Compound & Functional & Remark & Electron barrier from the first layer into the second [eV] \\
\hline
In$_{0.125}$Ga$_{0.875}$As$_{0.6875}$Sb$_{0.3125}$/MgTe$_{0.25}$Se$_{0.75}$ interface, (001) orientation, at the in-plane lattice constant of InP & ML-HSE06 + SOC & this method failed a lab check & 0.77 \\
Si$_{0.8125}$Ge$_{0.09375}$Sn$_{0.09375}$/Sn$_{0.03125}$Ge$_{0.96875}$ interface, (001) orientation, at the in-plane lattice constant of Ge & ML-HSE06 + SOC & this method failed a lab check & 0.45 \\